Throughout this document, values are a machine-learned model's estimates of what the named functional would produce, not calculations or measurements. Some random noise has been added.

Using estimated r2SCAN, we find that the segregation energy (energy change on moving the dopant from inside the semiconductor to its most stable interface site) for one Cr atom in an interstitial position in the interfacial region of amorphous Al0.6Ti0.4O1.7/Si(001) (remark: an idealized interface; a learned potential made the glass) is -0.26 eV.
If estimated r2SCAN is used for Al at a site normally held by Si at the interface of Si(110) with an overlayer of Au (remark: an idealized interface), the resulting energy of segregation (dopant at the optimal interface site minus dopant in the semiconductor) is about -1.1 eV.
Q: What is the estimated r2SCAN best-site segregation energy for TiN (rock salt) on Si(001) with S at an interstitial site at the interface (remark: an idealized interface)? A: about -1.4 eV.
The segregation energy (final minus initial energy as the dopant leaves the semiconductor interior for the best interface site) that estimated r2SCAN assigns to Mg substituting for Ge at the boundary between Ge(111) and a film of TaGe2 (remark: an idealized interface) is -1.8 eV.
Applied to Ru at an interstitial site located at the Si(110)/MoNi3 boundary (remark: an idealized interface), estimated r2SCAN gives the interfacial segregation energy (energy at the preferred interface site, taking the semiconductor interior as zero) as -2.76 eV.
For the IrGe (MnP type)/Si(111) heterointerface hosting an extra B atom between lattice sites (remark: an idealized interface), the interfacial dopant segregation energy expected from estimated r2SCAN is -2.8 eV.
Based on estimated r2SCAN, the interface segregation energy (lowest-energy interface site minus semiconductor bulk site) for Bi at a site normally held by Si at the interface between amorphous Zr0.7La0.3O1.85 and Si(001) (remark: an idealized interface; a learned potential made the glass) is estimated at -0.58 eV.
Property: segregation energy (final minus initial energy as the dopant leaves the semiconductor interior for the best interface site); system: amorphous Hf0.6Mg0.4O1.6 on Si(001) with an interstitial Cu atom at the interface (remark: an idealized interface; a learned potential made the glass); estimated r2SCAN value: -0.2 eV.
For the segregation energy per dopant atom for the Nb3Ge (A15)/Si(111) heterointerface hosting the Cr_i defect (remark: an idealized interface), the estimated r2SCAN value is -2.4 eV.
Our estimated r2SCAN estimate of the energy of segregation (dopant at the optimal interface site minus dopant in the semiconductor) for In on the Si sublattice at the buried interface of Ni-covered Si(001) (remark: an idealized interface) is -2.78 eV.
The estimated r2SCAN number for the segregation energy (final minus initial energy as the dopant leaves the semiconductor interior for the best interface site) of Mn at an interstitial site sitting between the ZrC film and the SiGe(001) surface (remark: an idealized interface) is about -2.8 eV.
In the estimated r2SCAN description of an interface between amorphous Al0.6Ti0.4O1.7 and Si(001) containing an interstitial C atom (remark: an idealized interface; a learned potential made the glass), the segregation energy per atom (most stable interface position minus a position inside the semiconductor) is -1.27 eV.
The entry for the TiNi3/Si(111) interface with the Zr_i defect (remark: an idealized interface) records the estimated r2SCAN bulk-to-interface transfer energy (dopant energy at the best interface site minus that in the semiconductor) as -3.7 eV.
The estimated r2SCAN result for the dopant segregation energy (best interface site relative to the semiconductor interior, negative if the interface is preferred) of substitutional Al located at the Si(110)/Ir boundary (remark: an idealized interface) is about -1.6 eV.
Estimated r2SCAN puts the bulk-to-interface transfer energy (dopant energy at the best interface site minus that in the semiconductor) for Zn at an interstitial site at the Si(110) face beneath a layer of W (remark: an idealized interface) at about -2.29 eV.
